Predictions of a model fitted to DFT for possibly hypothetical materials (not simulated directly).

- LuAgTe2 in P-421m: ML-r²SCAN+rVV10 electron band mass 0.50 m0
- Sm<sub>11</sub>Ni<sub>4</sub>Cr<sub>9</sub> in Cmmm, neutral samarium vacancy (VSm), Sm-rich limit: ML-DFT-r2SCAN ΔE<sub>f</sub> 1.95 eV
- Os(0001)/molybdite-type MoO<sub>3</sub>(100) stack: ML-r²SCAN+rVV10 with HSE06 band edges E<sub>c</sub> − E<sub>F</sub> at the interface 0.40 eV
- K<sub>2</sub>Cu<sub>2</sub>CrTe<sub>4</sub> in C2/m: ML-r²SCAN+rVV10 estimated E<sub>g</sub> 0.00 eV